Calculated results with some random noise added

According to approximate HSE06, the Sn_In-Sn_In complex in c-In2O3 has an E_b (positive = bound) for (Sn_In-Sn_In)[2+] formed from Sn_In[+] + Sn_In[+] of 0.07 eV.

According to approximate HSE06, the Si_Hf-Zr_Hf complex in monoclinic HfO2 (space group P21/c, monoclinic) (remark: some electrons of Si_Hf–Zr_Hf(-2) may be the host's own; some electrons of Si_Hf(-2) may be the host's own) has an E_b (positive = bound) for (Si_Hf-Zr_Hf)[2-] formed from Si_Hf[2-] + Zr_Hf[0] of 0.42 eV.

At the approximate HSE06 level, the Si_Ge-H_i complex in argutite (GeO2) shows an E_b (positive = bound) for neutral defects of 0.08 eV.

According to approximate HSE06, the B_Si-P_Si complex in β-SiC has an E_b (positive = bound) for neutral defects of 2.64 eV.

At the approximate HSE06 level, the Ti_Si-H_i complex in β-Si3N4 shows an E_b (positive = bound) for (Ti_Si-H_i)[0] formed from Ti_Si[-] + H_i[+] of 1.05 eV.

According to approximate HSE06, the Zn_Si-Ni_i complex in diamond cubic Si (space group Fd-3m, cubic) has an E_b (positive = bound) for (Zn_Si-Ni_i)[-] formed from Zn_Si[-] + Ni_i[0] of 0.49 eV.

At the approximate HSE06 level, a vacancy of Zn next to a vacancy of Zn in wurtzite ZnO (space group P63mc) (remark: the host may rearrange around v_Zn–v_Zn(0)) shows an E_b (positive = bound) for neutral defects of 1.7 eV.

According to approximate HSE06, the Vac_Zn-H_i complex in monoclinic InGaZnO4 (space group P2/m, monoclinic) (ordered alloy phase) (remark: the host may rearrange around v_Zn–H_i(+2); a lower state of v_Zn–H_i(+2) may be missing; the host may rearrange around v_Zn(+1); a lower state of v_Zn(+1) may be missing) has an E_b (positive = bound) for p-type limit, E_F = E_v of 0.85 eV.

According to approximate HSE06, the N_O-F_i complex in m-ZrO2 (remark: N_O–F_i can rearrange into a lower defect; F_i can rearrange into a lower defect) has an E_b (positive = bound) for n-type limit, E_F = E_c of 0.2 eV.

At the approximate HSE06 level, the As_Si-As_Si complex in α-quartz SiO2 (remark: the host may rearrange around As_Si–As_Si(0)) shows an E_b (positive = bound) for (As_Si-As_Si)[0] formed from As_Si[-] + As_Si[+] of 2.11 eV.

According to approximate HSE06, the Al_Ti-Mg_Ti complex in anatase TiO2 (remark: the host may rearrange around Al_Ti–Mg_Ti(0); the host may rearrange around Mg_Ti(+1)) has an E_b (positive = bound) for (Al_Ti-Mg_Ti)[0] formed from Al_Ti[-] + Mg_Ti[+] of 0.96 eV.

At the approximate HSE06 level, the Ga_Al-Vac_Al complex in wurtzite AlN (space group P63mc, hexagonal) (remark: Ga_Al–v_Al can rearrange into a lower defect; v_Al can rearrange into a lower defect) shows an E_b (positive = bound) for neutral defects of 0.02 eV.

According to approximate HSE06, Cl on O's site next to Ti on Ga's site in beta-Ga2O3 (space group C2/m) has an E_b (positive = bound) for (Cl_O-Ti_Ga)[+] formed from Cl_O[+] + Ti_Ga[0] of 0.13 eV.

At the approximate HSE06 level, the F_O-P_Si complex in zircon-type HfSiO4 shows an E_b (positive = bound) for neutral defects of 3.81 eV.

At the approximate HSE06 level, Mg on Ga's site next to interstitial Be in wurtzite GaN (space group P63mc) shows an E_b (positive = bound) for (Mg_Ga-Be_i)[+] formed from Mg_Ga[-] + Be_i[2+] of 1.12 eV.

According to approximate HSE06, the Sc_Hf-Si_Hf complex in monoclinic ordered Hf0.5Zr0.5O2 (space group Pc, monoclinic) (ordered alloy phase) has an E_b (positive = bound) for (Sc_Hf-Si_Hf)[-] formed from Sc_Hf[-] + Si_Hf[0] of 0.15 eV.

At the approximate HSE06 level, C on B's site next to Si on B's site in BN (space group F-43m) shows an E_b (positive = bound) for (C_B-Si_B)[2+] formed from C_B[+] + Si_B[+] of -0.63 eV.

At the approximate HSE06 level, the C_Al-Hf_Al complex in α-Al2O3 (remark: C_Al–Hf_Al(-3) has rearranged away from the named sites; the host may rearrange around C_Al–Hf_Al(-3); the host may rearrange around C_Al(-3)) shows an E_b (positive = bound) for (C_Al-Hf_Al)[3-] formed from C_Al[3-] + Hf_Al[0] of 2.52 eV.

According to approximate HSE06, the N_O-N_O complex in rhombohedral perovskite LaAlO3 has an E_b (positive = bound) for (N_O-N_O)[3+] formed from N_O[0] + N_O[3+] of 3.63 eV.

At the approximate HSE06 level, the Si_Y-Si_Y complex in bixbyite Y2O3 shows an E_b (positive = bound) for (Si_Y-Si_Y)[3+] formed from Si_Y[+] + Si_Y[2+] of 0.71 eV.

At the approximate HSE06 level, the As_Ge-Sb_Ge complex in α-Ge shows an E_b (positive = bound) for (As_Ge-Sb_Ge)[2+] formed from As_Ge[+] + Sb_Ge[+] of -0.36 eV.

According to approximate HSE06, As on Ga's site next to a vacancy of Ga in zinc-blende GaAs (space group F-43m) (remark: As_Ga–v_Ga(+1) can rearrange into a lower defect; As_Ga–v_Ga can rearrange into a lower defect; v_Ga can rearrange into a lower defect) has an E_b (positive = bound) for (As_Ga-Vac_Ga)[+] formed from As_Ga[2+] + Vac_Ga[-] of 1.02 eV.